Formula & Method & Remark & Static dielectric constant \\
\hline
a-(In$_2$O$_3$)$_{0.198}$(ZnO)$_{0.371}$(HfO$_2$)$_{0.347}$(TiO$_2$)$_{0.084}$ & ML-DFT (r2SCAN) & a learned potential made the glass & 17.5 \\
a-Lu$_{49}$Zr$_{14}$Te$_{37}$ (at.%) & ML-DFT (r2SCAN) & a learned potential made the glass & 17.1 \\
a-(SnO$_2$)$_{0.64}$(GeO$_2$)$_{0.29}$(ZnO)$_{0.07}$ & ML-DFT (r2SCAN) & a learned potential made the glass & 12.9 \\
amorphous Na81Sr19 oxide & ML-DFT (r2SCAN) & a learned potential made the glass & 10.2 \\
a-In$_{19}$As$_{34}$Se$_{47}$ (at.%) & ML-DFT (r2SCAN) & a learned potential made the glass & 16.7 \\
a-Si$_{0.84}$Nb$_{0.16}$O$_{1.106}$N$_{0.649}$ & ML-DFT (r2SCAN) & a learned potential made the glass & 7.46 \\
a-(SnO$_2$)$_{0.57}$(SiO$_2$)$_{0.29}$(MgO)$_{0.14}$ & ML-DFT (r2SCAN) & a learned potential made the glass & 10.7 \\
a-(CaO)$_{0.795}$(P$_2$O$_5$)$_{0.133}$(B$_2$O$_3$)$_{0.072}$ & ML-DFT (r2SCAN) & a learned potential made the glass & 10.5 \\
amorphous Y79Sr21 oxide & ML-DFT (r2SCAN) & a learned potential made the glass & 16.8 \\
a-(Nb$_2$O$_5$)$_{0.333}$(SiO$_2$)$_{0.48}$(CaO)$_{0.187}$ & ML-DFT (r2SCAN) & a learned potential made the glass & 12.1 \\
amorphous P10Te49Se41 & ML-DFT (r2SCAN) & a learned potential made the glass & 24.1 \\
a-(SiO$_2$)$_{0.581}$(Nb$_2$O$_5$)$_{0.29}$(GeO$_2$)$_{0.077}$(HfO$_2$)$_{0.052}$ & ML-DFT (r2SCAN) & a learned potential made the glass & 9.4 \\
amorphous Ge32Ag43S25 & ML-DFT (r2SCAN) & a learned potential made the glass & 23.8 \\
a-(Al$_2$O$_3$)$_{0.709}$(TiO$_2$)$_{0.291}$ & ML-DFT (r2SCAN) & a learned potential made the glass & 11.0 \\
a-(Al$_2$O$_3$)$_{0.304}$(Ta$_2$O$_5$)$_{0.296}$(HfO$_2$)$_{0.4}$ & ML-DFT (r2SCAN) & a learned potential made the glass & 14.5 \\
amorphous Si68Ti21Cu11 oxynitride with 19% N & ML-DFT (r2SCAN) & a learned potential made the glass & 7.6 \\